# Machine-learning estimates for real and hypothetical materials (not calculations)

Crystal  Theory  Remark  Energy of formation from the elements [eV per atom]
W0.76Ga0.24 metallic glass  ML-r²SCAN  a learned potential made the glass  0.36
amorphous Fe83Hf17  ML-r²SCAN  a learned potential made the glass  0.04